## Ag2Mg3Cl8 [C2/m], (10-2) surface, from the bulk band edges
ML-r2SCAN meta-GGA results
ionisation energy: 7.05 eV

## PbZrO3 [Amm2], (001) surface, from the bulk band edges
ML-r2SCAN meta-GGA results
ionisation energy: 5.17 eV

## perovskite GdCoO3, (121) surface plane, from the bulk band edges
ML-r2SCAN+U results
ionisation energy: 6.58 eV

## Sr2Mn4V3SiO16 [C2/m], (131) surface plane, from the bulk band edges
ML-HSE06 hybrid DFT results
ionisation energy: 6.26 eV

## Si3Te2O12 [R-3], (11-26) surface, from the bulk band edges
ML-HSE06 hybrid DFT results
ionisation energy: 9.35 eV

## Sc3IrO7 [C2221], (110) surface, from the bulk band edges
ML-HSE06 hybrid DFT results
ionisation energy: 6.69 eV

## AgGaSe2 [P-1], (-111) surface plane, from the bulk band edges
ML-HSE06 hybrid DFT results
ionisation energy: 5.99 eV

## Ag2TiSnSe4 [I-42m], (102) surface plane, from the bulk band edges
ML-HSE06 hybrid DFT results
ionisation energy: 5.74 eV

## Ti4Mn2Pb3O18 [C2/c], (201) surface plane, from the bulk band edges
ML-HSE06 hybrid DFT results
ionisation energy: 7.52 eV

## Ga7InP8 [F-43m], (100) surface, from the bulk band edges
ML-r2SCAN meta-GGA results
ionisation energy: 5.05 eV

## TiAlO3 [Pc], (110) surface plane, from the bulk band edges
ML-HSE06 hybrid DFT results
ionisation energy: 4.68 eV

## Ca2FeO3Cl [P4/nmm], (101) surface plane, from the bulk band edges
ML-r2SCAN+U results
ionisation energy: 5.36 eV

## Ti2Pt2AgBi [I-42d], (001) surface, from the bulk band edges
ML-HSE06 hybrid DFT results
ionisation energy: 4.52 eV

## RbK2TbV2O8 [P-3m1], (0001) surface plane, from the bulk band edges
ML-r2SCAN meta-GGA results
remark: 4f levels left out
ionisation energy: 6.35 eV

## BaTm2Se4 [Pnma], (001) surface plane, from the bulk band edges
ML-HSE06 hybrid DFT results
remark: 4f levels left out
ionisation energy: 5.77 eV

## RbBaVF6 [P3m1], (0001) surface plane, from the bulk band edges
ML-r2SCAN+U results
ionisation energy: 3.89 eV

## Ti3N4 [I-43d], (110) surface plane, from the bulk band edges
ML-HSE06 hybrid DFT results
ionisation energy: 3.94 eV

## BaS3 [P-42_1m], (100) surface plane, from the bulk band edges
ML-HSE06 hybrid DFT results
ionisation energy: 6.00 eV

## Ca3Sc6Ge4Se17S2 [P-1], (001) surface plane, from the bulk band edges
ML-HSE06 hybrid DFT results
ionisation energy: 6.31 eV

## NH4C2HO4 [P2_1/c], (010) surface plane, from the bulk band edges
ML-HSE06 hybrid DFT results
ionisation energy: 7.70 eV

## double perovskite Sr2CaUO6, (010) surface plane, from the bulk band edges
ML-HSE06 hybrid DFT results
ionisation energy: 6.91 eV

## Li2MoS4 [Pnma], (101) surface plane, from the bulk band edges
ML-r2SCAN+rVV10 results
ionisation energy: 6.36 eV

## AgPtF5 [C2/c], (11-1) surface plane, from the bulk band edges
ML-HSE06 hybrid DFT results
ionisation energy: 8.14 eV

## BaCaMgSbP [P-1], (221) surface plane, from the bulk band edges
ML-HSE06 hybrid DFT results
ionisation energy: 3.48 eV

## SrZn3ScAlO7 [P6_3mc], (10-10) surface plane, from the bulk band edges
ML-r2SCAN meta-GGA results
ionisation energy: 5.79 eV

## MgMn(PO4)2 [P2_1/m], (010) surface plane, from the bulk band edges
ML-r2SCAN+U results
ionisation energy: 8.52 eV

## Mn3Po2Te [Pmmn], (101) surface plane, from the bulk band edges
ML-HSE06 hybrid DFT results
ionisation energy: 5.19 eV

## C12H12HoNaO12 [C2221], (110) surface, from the bulk band edges
ML-HSE06 hybrid DFT results
remark: 4f levels left out
ionisation energy: 6.82 eV

## YInSe3 [Cmc2_1], (010) surface plane, from the bulk band edges
ML-r2SCAN+rVV10 results
ionisation energy: 6.28 eV

## Sc3RhO6 [R3], (0001) surface, from the bulk band edges
ML-HSE06 hybrid DFT results
ionisation energy: 5.61 eV

## LiBeN [P4/nmm], (100) surface, from the bulk band edges
ML-r2SCAN meta-GGA results
ionisation energy: 3.90 eV

## Ca2Cu(PO4)2 [C2/m], (001) surface plane, from the bulk band edges
ML-HSE06 hybrid DFT results
ionisation energy: 7.88 eV